cubic CaS(100)/tetragonal OsAl2(001) interface; ML-r²SCAN+rVV10 with HSE06 band edges; valence offset (film less substrate): -2.4 eV
hexagonal CdSe(10-10)/cubic SrTiO3(100) interface; ML-r²SCAN+rVV10 with HSE06 band edges; valence offset (film less substrate): 1.8 eV